Surrogate-model predictions

zinc blende SiGe, Sn atom occupying a Ge lattice site paired with a Ge vacancy defect, modeled as an ordered alloy
functional: estimated DFT-HSE06
pairing energy (positive if bound) for Sn_{Ge}× + Vac_{Ge}′ -> (Sn_{Ge}-Vac_{Ge})′: 0.44 eV

wurtzite GaN (P63mc), In on Ga's site next to Lu on Ga's site
functional: ML-predicted DFT-HSE06
pairing energy (positive if bound) for In_{Ga}× + Lu_{Ga}× -> (In_{Ga}-Lu_{Ga})×: -0.04 eV

zinc blende CdTe (F4̄3m, cubic), I atom occupying a Te lattice site paired with a P atom occupying a Te lattice site
functional: ML-DFT-HSE06
pairing energy (positive if bound) for p-type limit, EF = Ev: 0.11 eV

sphalerite ZnSe, F atom occupying a Se lattice site paired with an interstitial Mn atom
functional: estimated DFT-HSE06
pairing energy (positive if bound) for F_{Se}• + Mnᵢ•• -> (F_{Se}-Mnᵢ)•••: -0.32 eV

cubic Sc₂O₃ (Ia3̄, cubic), As atom occupying an O lattice site paired with an interstitial N atom
functional: ML-estimated DFT-HSE06
pairing energy (positive if bound) for As_{O}• + Nᵢ× -> (As_{O}-Nᵢ)•: 2.13 eV

hexagonal La2O3 (P-3m1), Al on La's site next to B on La's site
functional: surrogate DFT-HSE06
pairing energy (positive if bound) for neutral defects: 0.35 eV

zinc blende ZnS (F4̄3m, cubic), As atom occupying a S lattice site paired with an interstitial H atom
functional: estimated DFT-HSE06
pairing energy (positive if bound) for As_{S}′ + Hᵢ• -> (As_{S}-Hᵢ)×: 1.37 eV

tetragonal rutile SnO₂, Zn atom occupying a Sn lattice site paired with an interstitial Co atom
functional: estimated DFT-HSE06
pairing energy (positive if bound) for Zn_{Sn}′′ + Coᵢ•• -> (Zn_{Sn}-Coᵢ)×: 2.56 eV

monoclinic ZrO₂, Al atom occupying a Zr lattice site paired with an In atom occupying a Zr lattice site
functional: surrogate DFT-HSE06
pairing energy (positive if bound) for Al_{Zr}× + In_{Zr}× -> (Al_{Zr}-In_{Zr})×: 1.53 eV

polar orthorhombic HfO₂ (Pca2₁, orthorhombic), interstitial Fe atom paired with an interstitial N atom
functional: ML-predicted DFT-HSE06
pairing energy (positive if bound) for Feᵢ′′ + Nᵢ′ -> (Feᵢ-Nᵢ)′′′: 0.35 eV

zinc blende GaAs, Hf atom occupying a Ga lattice site paired with a Si atom occupying a Ga lattice site
functional: ML-predicted DFT-HSE06
pairing energy (positive if bound) for neutral defects: -0.22 eV

4H-SiC (P63mc), Ga on C's site next to interstitial H
functional: ML-estimated DFT-HSE06
pairing energy (positive if bound) for Ga_{C}× + Hᵢ• -> (Ga_{C}-Hᵢ)•: 0.92 eV

bixbyite In₂O₃ (Ia3̄, cubic), Be atom occupying an In lattice site paired with a Si atom occupying an In lattice site
functional: estimated DFT-HSE06
pairing energy (positive if bound) for neutral defects: 2.1 eV

zinc blende InP (F4̄3m, cubic), interstitial Mn atom paired with an interstitial Ni atom
functional: ML-estimated DFT-HSE06
pairing energy (positive if bound) for neutral defects: 0.34 eV

beta-Si₃N₄, O atom occupying a N lattice site paired with a Zr atom occupying a Si lattice site
functional: ML-estimated DFT-HSE06
pairing energy (positive if bound) for O_{N}• + Zr_{Si}× -> (O_{N}-Zr_{Si})•: 0.71 eV

HfSiO4 (I41/amd), Ag on Hf's site next to Na on Hf's site
functional: ML-estimated DFT-HSE06
pairing energy (positive if bound) for Ag_{Hf}× + Na_{Hf}× -> (Ag_{Hf}-Na_{Hf})×: 0.84 eV